Machine-learning estimates, not calculations

With ML-estimated HSE06 hybrid DFT, we obtain for Ba on Al's site next to Zn on Al's site in wurtzite AlN in P63mc a binding energy of the complex (neutral defects, isolated defects minus complex) of 1.02 eV.
With ML-estimated HSE06 hybrid DFT, we obtain for Ca on Mo's site next to Ge on Mo's site in 2H-MoS2 in P63/mmc a binding energy of the complex ((Ca_Mo-Ge_Mo)⁰ from Ca_Mo⁰ + Ge_Mo⁰, isolated defects minus complex) of 0.78 eV.
Calculations on the As–Br complex (As_O–Br_O) in monoclinic HfO2 with estimated HSE06 hybrid DFT yield a binding energy of the complex ((As_O-Br_O)⁻² from As_O⁻¹ + Br_O⁻¹, isolated defects minus complex) of 0.64 eV.
With estimated HSE06 hybrid DFT, we obtain for the Be–N complex (Be_i–N_i) in MgO a binding energy of the complex (Fermi energy at the valence band edge, isolated defects minus complex) of -1.46 eV.
Calculations on the O–F complex (O_Si–F_i) in 4H-CSi in P6_3mc with estimated HSE06 hybrid DFT yield a binding energy of the complex (Fermi energy at the valence band edge, isolated defects minus complex) of 1.77 eV.
Calculations on S on N's site next to interstitial C in wurtzite GaN in P63mc with ML-estimated HSE06 hybrid DFT yield a binding energy of the complex ((S_N-C_i)⁰ from S_N⁺¹ + C_i⁻¹, isolated defects minus complex) of 0.58 eV.
With ML-estimated HSE06 hybrid DFT, we obtain for the P–Fe complex (P_In–Fe_i) in GaInO4Zn in P2/m (long-range-ordered alloy) a binding energy of the complex (neutral defects, isolated defects minus complex) of 1.07 eV.
With surrogate HSE06 hybrid DFT, we obtain for the In–vacancy complex (In_Ge–V_O) in rutile GeO2 a binding energy of the complex (Fermi energy at the conduction band edge, isolated defects minus complex) of 0.76 eV.